Estimated by a model fitted to DFT

- GaP (gallium(III) phosphide), v(Ga)–Fᵢ: estimated HSE06 binding energy Eb ((v(Ga)–Fᵢ)′′′′ formed from v(Ga)′′′ + Fᵢ′, isolated defects minus complex) -0.8 eV
- monoclinic gallia, P(O)–v(O): ML-estimated HSE06 (remark: shallow levels aren't counted) trap level Et − Ev (+/3+) 1.8 eV
- α-quartz silicon dioxide, Al(Si)–Ca(Si): ML-predicted HSE06 binding energy Eb ((Al(Si)–Ca(Si))× formed from Al(Si)× + Ca(Si)×, isolated defects minus complex) 1.92 eV
- bixbyite In2O3 (space group Ia-3), C on O's site next to interstitial O: ML-estimated HSE06 binding energy Eb (neutral pair from neutral constituents, isolated defects minus complex) 3.83 eV